formula & space group & case & theory & remark & result \\
\hline
triclinic Se$_{18}$H$_{12}$F$_{4}$O$_{4}$ & P$\bar{1}$, triclinic & - & ML-r2SCAN+rVV10 & - & CBM effective mass 1.25 m_0 \\
rhombohedral Tl$_{3}$MgF$_{11}$ & R$\bar{3}$c, rhombohedral & - & ML-HSE06 & - & ε$_{∞}$ 2.62 \\
Au(001) on Ti-ended Ti2AlC(0001) (211 MAX structure) & - & - & ML-r2SCAN+rVV10 & this method failed a lab check & W$_{sep}$ 4.57 J m-2 \\
Sc3AlIn & Cmcm & Sc migration by the vacancy mechanism, path: the easiest & ML-r2SCAN on a learned potential's paths & - & migration barrier 0.76 eV \\
Os$_{3}$Re gate on a-Al$_{2}$O$_{3}$ & - & - & ML-r2SCAN & a learned potential made the glass & unrelaxed W$_{ad}$ 1.77 J m-2 \\
trigonal Zn$_{2}$YNaS$_{4}$ & P$\bar{3}$m1, trigonal & temperature: 300 & ML-r2SCAN+rVV10 & - & Tr(κ$_{L}$)/3 of the isotopically pure material at room temperature (BTE, r2SCAN functional) 5.3 W m⁻¹ K⁻¹ \\
amorphous Ga55In27Zn18 oxide & - & - & ML-r2SCAN+rVV10 & a learned potential made the glass & E-modulus 108 GPa \\
tetragonal InRu$_{5}$Hf$_{4}$(001) surface & P4/mmm, tetragonal & - & an ML model of the study of adsorption in HSE06 (starting from r2SCAN+rVV10's structures) & - & HSE06 adsorption energy of CO -1.86 eV \\
orthorhombic GaCuSeS & I2$_{1}$2$_{1}$2$_{1}$, orthorhombic & vanadium-on-Ga substitution & ML-r2SCAN with HSE06 band edges & further charges may be stable & (0/-1) defect level above the top of the valence band 1.64 eV \\
GaAlSiO4 & Pna21 & - & ML-r2SCAN & - & hole eff. mass 3.14 m_0 \\
Ac3VCrH2O5 & R3m & (11-20) surface, from the bulk band edges & ML-r2SCAN & - & VBM depth below vacuum 2.94 eV \\
crystalline NiC gate on a-Al$_{2}$O$_{3}$, interfacial oxygen 7 nm⁻² & - & - & ML-r2SCAN & a learned potential made the glass; this method failed a lab check & effective work function of the metal on the dielectric 5.13 eV \\
Ra2PoF2 & I4/mmm & (211) surface & ML-r2SCAN+D4 & - & VBM depth below vacuum 3.34 eV \\
ScFe2BiO6 & Pnma & (001) surface, from the bulk band edges & ML-HSE06 & - & VBM depth below vacuum 6.00 eV \\
La6GaSn2 & P-62m & - & ML-r2SCAN & - & unscreened plasma frequency 1.61 eV \\
triclinic W$_{6}$Co$_{3}$Li$_{6}$S$_{8}$O$_{16}$ & P$\bar{1}$, triclinic & Li–W antisite pair, charge: 0 & ML-r2SCAN+U & - & formation energy of a pair of neighbouring anti-site defects 3.25 eV \\
rhombohedral InLuS$_{2}$ & R$\bar{3}$m, rhombohedral & neutral V$_{In}$ center, in the indium-rich limit & ML-r2SCAN & - & E$_{f}$ 0.26 eV \\
C2/c Pd5B2(100) on P42/mnm ZnF2(100) & - & - & ML-r2SCAN+rVV10 with HSE06 band edges & this method failed a lab check & barrier height Φ$_{Bn}$ 1.54 eV \\
KTaSe3 & Pnma & (001) surface & ML-r2SCAN+rVV10 & - & VBM depth below vacuum 5.39 eV \\
RhSi on top of β-Ga$_{2}$O$_{3}$(001) & - & - & ML-r2SCAN & - & specific interface energy γ$_{i}$ 1.32 J m-2 \\
monolayer α-In2Se3 (tetrahedral In down) on HfTe2 & - & - & ML-r2SCAN+rVV10 & - & work per unit area to rigidly separate the interface 0.26 J m-2 \\
Ni2PtS4 & Cm & (010) surface & ML-RPBE & - & adsorption energy of atomic nitrogen at the GGA-RPBE level 1.36 eV \\
YCu$_{5}$ on top of BAs(110) & - & - & ML-r2SCAN & - & specific interface energy γ$_{i}$ 0.51 J m-2 \\
tetragonal W$_{2}$SiB$_{2}$ & P4/mbm, tetragonal & W–Si antisite pair, charge: 0 & ML-r2SCAN & - & formation energy of a pair of neighbouring anti-site defects 2.75 eV \\